{"formula": "NaGdPdO₃", "sg": "C2/m, monoclinic", "xc": "ML-r²SCAN", "Θ_D from the first moment of the phonon DOS [K]": 542}
{"formula": "chromium(III) fluoride", "sg": "Fd3̄m, cubic", "xc": "ML-r²SCAN", "Θ_D from the first moment of the phonon DOS [K]": 643}
{"formula": "potassium cuprate(III)", "sg": "P2/c, monoclinic", "xc": "ML-r²SCAN", "Θ_D from the first moment of the phonon DOS [K]": 614}
{"formula": "CaCu₂O₄", "sg": "C2/c, monoclinic", "xc": "ML-r²SCAN", "Θ_D from the first moment of the phonon DOS [K]": 716}
{"formula": "Mg3MnS4", "sg": "Pmn21", "xc": "ML-r2SCAN+rVV10", "Θ_D from the first moment of the phonon DOS [K]": 453}
{"formula": "BaMgBiS₄", "sg": "P2₁/m, monoclinic", "xc": "ML-r2SCAN+rVV10", "Θ_D from the first moment of the phonon DOS [K]": 331}
{"formula": "Ba₃Bi₂S₇", "sg": "C2/m, monoclinic", "xc": "ML-r²SCAN", "Θ_D from the first moment of the phonon DOS [K]": 291}
{"formula": "Ba₃CaMn₄Ga₂NiF₂₅", "sg": "C2/c, monoclinic", "xc": "ML-r²SCAN", "Θ_D from the first moment of the phonon DOS [K]": 491}
{"formula": "Pd₈Al₂S", "sg": "C2/m, monoclinic", "xc": "ML-r²SCAN", "Θ_D from the first moment of the phonon DOS [K]": 319}
{"formula": "MnIr", "sg": "P4/mmm, tetragonal", "xc": "ML-r²SCAN", "Θ_D from the first moment of the phonon DOS [K]": 341}
{"formula": "Be₄P₆N₁₂Se", "sg": "I4̄3m, cubic", "xc": "ML-r²SCAN", "Θ_D from the first moment of the phonon DOS [K]": 1219}
{"formula": "K₄Ta₂Sn₂Te₃S₁₁", "sg": "P1̄, triclinic", "xc": "ML-r2SCAN+rVV10", "Θ_D from the first moment of the phonon DOS [K]": 330}
{"formula": "CaGeS₃", "sg": "C2/c, monoclinic", "xc": "ML-r²SCAN", "Θ_D from the first moment of the phonon DOS [K]": 403}
{"formula": "PbPCuS₃", "sg": "Cmcm, orthorhombic", "xc": "ML-r²SCAN", "Θ_D from the first moment of the phonon DOS [K]": 379}
{"formula": "chromium(III) chloride", "sg": "R3̄, rhombohedral", "xc": "ML-r2SCAN+U+rVV10", "Θ_D from the first moment of the phonon DOS [K]": 419}
{"formula": "Sr₃MgLa₂O₈", "sg": "P1, triclinic", "xc": "ML-r2SCAN+U", "Θ_D from the first moment of the phonon DOS [K]": 495}